Estimates, from a fitted model

# ML-estimated highest phonon frequency [cm⁻¹]; ML-estimated Debye temperature [kelvin]; ML-estimated volume per atom [Å³]; ML-estimated shear modulus [GPa]; ML-estimated formation enthalpy [eV/atom]
NiIr is 210 389 12.57 131 0.02
SmY2Ge2 is 210 303 24.8 47.7 -1.0
In0.5Fe0.5Sb is 210 235 23.4 33.1 -0.06
AlFe3B4O12 is 1300 699 9.14 85 -2.4
Co3.4Ge0.6N0.86 is 570 403 10.54 76 -0.08
BaZn2Se2O is 550 248 22.5 28.2 -1.7
NaV1.2Ti0.8O5 is 960 490 12.81 41.0 -2.7
InSb0.2P0.8 is 320 269 27.0 30.4 -0.29
Lu2SF4 is 520 322 14.15 51 -3.8
SiPH9V3OF5 is 2200 415 9.76 21.8 -1.4
In0.5Al0.5As is 360 301 25.0 34.9 -0.44
Ba2SnTe2S2 is 330 170 33.3 14.6 -1.5
CaB3 is 1200 795 11.72 84 -0.43
InP4O10 is 1300 351 14.00 22.4 -2.3
CsMn2Se1.8O0.2 is 330 177 27.3 13.7 -1.1
rhombohedral ZrHgO3 [No. 148] is 650 291 13.27 39.3 -2.4
LiGaC is 610 680 10.77 109 -0.14
CaNi2WO6 [P21/c] is 820 472 10.91 76 -2.1
orthorhombic Ca2Nb3LaO11 [No. 71] is 880 459 13.30 61 -3.2
orthorhombic NaFe2S3 [No. 63] is 400 254 20.6 14.1 -0.79
Rb2TiF6 is 640 251 16.41 14.1 -3.4
tetragonal AgSrFO [No. 129] is 450 281 16.14 31.0 -2.4
Cu4GdMg is 280 284 15.88 40.0 -0.21
P8Ge is 500 342 20.1 25.6 -0.05
Pd3As4O13 is 860 314 13.10 27.4 -1.1
Gd2(WO4)3 is 950 295 14.81 33.8 -2.7
tetragonal NdSb0.45Te1.55 [No. 129] is 150 212 30.4 30.1 -1.4
FeCoO3 is 650 579 9.50 91 -1.5
Ce3MnN is 380 204 23.1 30.6 -0.76
Lu2W2O9 is 900 349 12.13 59 -2.9
CaIr0.11Hf0.89O3 is 800 482 12.58 84 -3.5
ErRh3C3 is 1000 372 12.34 73 -0.31